{"formula": "tetragonal MoRh₂Pt", "sg": "P4/mmm, No. 123", "xc": "ML-DFT-r2SCAN", "avg. Im ε_inter for λ from 800 to 2500 nm": 69.6}
{"formula": "monoclinic SbCr₂F₆", "sg": "C2, No. 5", "case": "temperature: 300 K", "xc": "ML-r2SCAN+U", "median mean free path of heat-carrying phonons [nm]": 7.8}
{"formula": "monoclinic K₂PbCl₈", "sg": "C2/m, No. 12", "xc": "ML-r2SCAN + spin-orbit coupling", "conduction-band spin-splitting coefficient α [eV Å]": 0.0000}
{"formula": "cubic AgNdSe₂", "sg": "P4̄3n, No. 218", "case": "temperature: 300 K", "xc": "ML-r2SCAN+rVV10", "κ_lat [W/mK]": 0.95}
{"formula": "monoclinic K₃InH₆", "sg": "P2₁/c, No. 14", "xc": "ML-r2SCAN+rVV10", "shear-wave speed cs [km s⁻¹]": 2.23}
{"formula": "tetragonal Pd₄Zn₄Au", "sg": "I4/mmm, No. 139", "xc": "ML-DFT-r2SCAN", "mass per unit volume [g/cc]": 11.2}
{"formula": "tetragonal Zr₂Ru₅InB₂", "sg": "P4/mbm, No. 127", "xc": "ML-DFT-r2SCAN", "L*": 75.5}
{"formula": "tetragonal VAu₃Pt₂", "sg": "P4/mmm, No. 123", "xc": "ML-DFT-r2SCAN", "molecular-field ordering temperature [K]": 726}
{"formula": "monoclinic Ca₃TiGa₂SnO₁₀", "sg": "C2/c, No. 15", "xc": "ML-DFT-r2SCAN", "C44 [GPa]": 69.6}
{"formula": "Zn0.375Mg0.625S/Si0.40625Ge0.59375 on Si0.59375Ge0.40625(001)", "xc": "ML-HSE06 + spin-orbit coupling", "predicted energy gap of the first layer [eV]": 3.79}
{"formula": "trigonal Ca(NO₃)(OH)", "sg": "P3, No. 143", "xc": "ML-r2SCAN+rVV10", "pressure coefficient of the band gap dE_g/dP [meV/GPa]": -30}
{"formula": "triclinic Ba₂Ag₂VF₁₂", "sg": "P1̄, No. 2", "case": "temperature: 300 K", "xc": "ML-DFT-r2SCAN", "constant-volume volumetric heat capacity ρc_v [MJ/(m³ K)]": 2.43}
{"formula": "triclinic Mg₆GaCu₅TeS₉", "sg": "P1̄, No. 2", "xc": "ML-DFT-r2SCAN", "highest infrared-active longitudinal optical mode frequency [1/cm]": 403}
{"formula": "hexagonal CaMo₆S₆", "sg": "P6̄, No. 174", "xc": "ML-r2SCAN+rVV10", "VLT (10 nm film) [%]": 30.3}
{"formula": "hexagonal BaSbF₅", "sg": "P6̄2c, No. 190", "xc": "ML-r2SCAN+rVV10 shifted to the HSE06 gap", "real part of the refractive index at 589 nm with the electric field perpendicular to c": 1.67}
{"formula": "monoclinic Li₃BaHoO₄", "sg": "C2/m, No. 12", "xc": "ML-r2SCAN shifted to the HSE06 gap", "optical birefringence (λ → ∞)": 0.035}